Compound; Theory; Remark; Density (d) [g/cm³]
melt-quenched amorphous La₆₇Si₇P₂₆; ML-DFT (r2SCAN); a learned potential made the glass; 5.83
amorphous B48Ti27Ta25 oxide; ML-r2SCAN+rVV10; a learned potential made the glass; 4.30